Values estimated by a neural network (not first-principles results):

When VRbFr2F6 (R-3m) is calculated with ML-r²SCAN+U, the estimated E_gap is 1.91 eV.

We ran ML-HSE06 on an yttrium interstitial defect in MnSc2Ba2Si2S10 (Pbam) (remark: further charges may be stable) and found that its transition level ε(+1/0) measured from the VBM is 2.61 eV.

When Al(111) on a ZrSiO4(101) (zircon type) substrate is calculated with ML-r²SCAN+rVV10 with HSE06 band edges, the n-SBH is 1.93 eV.

We ran ML-r²SCAN on Ag2Sr5 (C2/c) and found that its compression modulus is 18.3 GPa.

When the (110) surface of MgCoAl2 (I4/mmm) is calculated with ML-r²SCAN, the surface energy is 1.04 J/m².

We ran ML-HSE06 + SOC on a GaAs0.375Sb0.625/Hg0.25Zn0.375Mg0.375S heterostructure, strained to AlP0.8125Sb0.1875 (001) (remark: this method failed a lab check) and found that its valence band offset of GaAs0.375Sb0.625 with respect to Hg0.25Zn0.375Mg0.375S is 2.24 eV.

We ran ML-HSE06 on the (310) surface of NaAt (Fm-3m) (from the bulk band edges) and found that its ionization energy is 5.90 eV.

We ran ML-r²SCAN and HSE06 on MnCr2S4 (Fd-3m) and found that its static dielectric constant ε0 is 10.1.

We ran ML-r²SCAN on Ra2NdO3F (I4mm) and found that its electron effective mass m* is 0.43 m_e.

When Te70S20Sb5Si5 glass is calculated with ML-r²SCAN+D3 (remark: a learned potential made the glass), the form. energy is 0.00 eV/atom.

We ran ML-r²SCAN on the (01-18) surface of Ni3SrO4 (R-3m) and found that its ionization energy is 3.45 eV.

We ran an ML model of the study of a defect (r²SCAN, against HSE06's band edges, with one trapped carrier's self-interaction removed) on a nickel interstitial defect in CoIn3O6 (Ia-3) (remark: further charges may be stable) and found that its defect formation enthalpy at mid-gap EF under the growth conditions most favourable to the defect is 1.23 eV.

When ScC5N3 (Pmn21) is calculated with ML-r²SCAN, the E_form is -0.21 eV/atom.

We ran ML-r²SCAN on ZrNbWC3 (C2/m) and found that its compression modulus is 301 GPa.

We ran ML-r²SCAN+rVV10 on trigonal SiO2(01-11) covered by Bi4Si3O12(110) (remark: this method failed a lab check) and found that its work of separation is 1.72 J/m².

When ZrP2O5 (C2/m) is calculated with ML-r²SCAN+rVV10, the E_form is -2.54 eV/atom.

We ran ML-r²SCAN with HSE06 band edges on an arsenic substitutional in Si (Fd-3m) (in the growth that favours it most) (remark: further charges may be stable) and found that its defect formation energy with EF halfway between the VBM and CBM is 0.32 eV.

When Au(001) on a Sc-ended ScB2(11−21) (aluminium diboride type) substrate is calculated with ML-r²SCAN+rVV10 (remark: this method failed a lab check), the work of separation is 2.87 J/m².

We ran ML-r²SCAN on MgO-doped GeO2 glass (12 mol% MgO) (remark: a learned potential made the glass) and found that its form. energy is -2.17 eV/atom.

We ran ML-r²SCAN+rVV10 with HSE06 band edges on Ag(001) on a Ga2O3(01−12) (corundum structure) substrate and found that its n-SBH is 1.26 eV.

When a manganese substitutional on magnesium in ordered Mg0.5Cd0.5Te (P3m1) (in the growth that favours it most) is calculated with ML-r²SCAN+rVV10 with HSE06 band edges (remark: further charges may be stable), the defect formation energy with EF halfway between the VBM and CBM is -0.03 eV.

We ran ML-r²SCAN+rVV10 on ZrO2-doped PbO glass (15 mol% ZrO2) (remark: a learned potential made the glass) and found that its energy of formation from the elements is -1.69 eV/atom.

We ran an ML model of the study of adsorption in HSE06 (starting from r²SCAN's structures) on the (0001) surface of Nb2VCo12Mo (R-3m) and found that its DFT-HSE06 adsorption energy of atomic hydrogen is -0.91 eV.

We ran ML-r²SCAN on K2SnAc2O8 (P-3) and found that its electron effective mass m* is 0.74 m_e.

When O migration by the interstitial mechanism in Sb2O3 (P1) (path: the easiest) is calculated with ML-HSE06 on a learned potential's paths, the migration barrier is 0.72 eV.

We ran ML-HSE06 on amorphous Mg81P19 oxide (remark: a learned potential made the glass) and found that its estimated band gap Eg including band-tail states is 4.87 eV.

We ran ML-r²SCAN+rVV10 on a (130)-oriented Bi4K4Cs surface (C2/m) and found that its work function Φ is 2.56 eV.

When Rh12PdIr4Fe3Cr2 (I-4m2) is calculated with ML-r²SCAN, the estimated E_gap is 0.00 eV.

We ran ML-r²SCAN on the (001) surface of YMgO3 (Pnma) and found that its surface energy is 1.24 J/m².

We ran ML-r²SCAN on a neutral carbon-site vacancy in Co2YLaC2 (Cm) (C-rich) and found that its ΔEf is 1.72 eV.

When Te57As43 glass is calculated with an ML model of a learned potential, the mass density ρm is 5.42 g/cm³.

When the Al(110)/SnS monolayer contact is calculated with ML-r²SCAN+rVV10 with HSE06 band edges (remark: this method failed a lab check), the n-SBH is 0.75 eV.